Machine-learning estimates, not calculations

{"compound": "SiC", "system": "I on the Si site paired with a Si vacancy, q = +1, 4H", "method": "ML-estimated r2SCAN", "hopping barrier for long-range diffusion [eV]": 5.67}
{"compound": "Si", "space_group": "Fd-3m", "system": "Cr on interstitial sites in charge state 0, diamond-cubic", "method": "ML-HSE06", "hopping barrier for long-range diffusion [eV]": 0.86}
{"compound": "InP", "space_group": "F-43m", "system": "K_In–V_In pair in the -5 charge state, zinc-blende", "method": "surrogate r2SCAN", "migration energy [eV]": 2.02}
{"compound": "Ge", "space_group": "Fd-3m", "system": "vacancy-mediated Si diffusion, diamond-cubic, on Ge's site, paired with a vacancy of Ge, charge 0", "method": "estimated r2SCAN", "long-range migration barrier [eV]": 1.01}
{"compound": "hafnon, HfSiO4", "system": "C(i) [0]", "method": "ML-predicted r2SCAN", "migration barrier [eV]": 1.67}
{"compound": "SrTiO3", "space_group": "I4/mcm", "system": "interstitial Ni diffusion, tetragonal, charge +4", "method": "estimated r2SCAN", "migration barrier [eV]": 2.18}
{"compound": "Ga2O3", "system": "interstitial Ta with charge +1, β-phase", "method": "ML-estimated r2SCAN", "migration barrier [eV]": 1.1}
{"compound": "Y3Al5O12", "system": "diffusing Ta interstitials with charge +5, garnet", "method": "ML-HSE06", "kinetic barrier to long-range diffusion [eV]": 1.78}
{"compound": "C", "space_group": "Fd-3m", "system": "S on the C site paired with a C vacancy, q = +2, diamond-cubic", "method": "surrogate r2SCAN", "migration enthalpy [eV]": 7.9}
{"compound": "ZnO", "system": "interstitially diffusing Ru in charge state +2, wurtzite", "method": "ML-r2SCAN", "migration barrier [eV]": 1.53}
{"compound": "Y2O3", "space_group": "Ia-3", "system": "P_O–V_O complex, q = +1, bixbyite", "method": "ML-HSE06", "migration barrier [eV]": 2.02}
{"compound": "SnO2", "space_group": "P42/mnm", "system": "interstitial Zr atom, q = +2, rutile", "method": "estimated HSE06", "hopping barrier for long-range diffusion [eV]": 1.54}
{"compound": "LaAlO3", "space_group": "R-3c", "system": "Br atom at an interstitial site with charge -1, rhombohedral", "method": "ML-r2SCAN", "migration barrier [eV]": 1.3}
{"compound": "Sc2O3", "space_group": "Ia-3", "system": "migration of interstitial cobalt, bixbyite, charge +2", "method": "estimated r2SCAN", "migration barrier [eV]": 1.53}
{"compound": "MgO", "space_group": "Fm-3m", "system": "I migration by the vacancy mechanism, rock-salt, on O's site, paired with a vacancy of O, charge +1", "method": "ML-HSE06", "hopping barrier for long-range diffusion [eV]": 4.68}
{"compound": "TaC", "system": "La(Ta) diffusing via V(Ta), rock-salt", "method": "ML-predicted r2SCAN", "kinetic barrier to long-range diffusion [eV]": 4.98}
{"compound": "CaF2", "space_group": "Fm-3m", "system": "Ga interstitial carrying total charge +1, fluorite-type", "method": "estimated r2SCAN", "energy barrier for diffusion (excluding formation) [eV]": 1.25}
{"compound": "zinc-blende ZnS", "system": "Ge_Zn bound to a nearest-neighbour Zn vacancy [-2]", "method": "estimated HSE06", "migration barrier [eV]": 1.66}
{"compound": "wurtzite AlN", "system": "Ta(Al) diffusing via V(Al) [-1]", "method": "ML-predicted r2SCAN", "migration barrier [eV]": 2.93}
{"compound": "BAs", "system": "Pd interstitial in the +1 charge state, zinc-blende", "method": "ML-predicted r2SCAN", "rate-limiting migration barrier [eV]": 1.24}
{"compound": "ZrO2", "space_group": "P21/c", "system": "Al migration by the vacancy mechanism, monoclinic, on Zr's site, paired with a vacancy of Zr, charge -5", "method": "surrogate r2SCAN", "hopping barrier for long-range diffusion [eV]": 2.2}
{"compound": "YF3", "space_group": "Pnma", "system": "W in interstitial configuration, q = 0, orthorhombic", "method": "ML-estimated HSE06", "migration barrier [eV]": 1.3}
{"compound": "GaAs", "system": "interstitial O atoms carrying total charge 0, zinc-blende", "method": "ML-predicted r2SCAN", "migration barrier [eV]": 1.82}
{"compound": "SnO", "system": "Re_int(+1), tetragonal", "method": "ML-estimated r2SCAN", "migration enthalpy [eV]": 1.33}